Machine-learning estimates, not calculations

Formula & Functional & Work of separation [J/m²] \\
\hline
ScAs(100) (Fm$\bar{3}$m) grown on Au(100) (Fm$\bar{3}$m) & estimated r2SCAN+rVV10 & 1.7 \\
TiSe(10$\bar{1}$0) (P6$_3$/mmc) grown on Rh(100) (Fm$\bar{3}$m) & estimated r2SCAN+rVV10 & 3.39 \\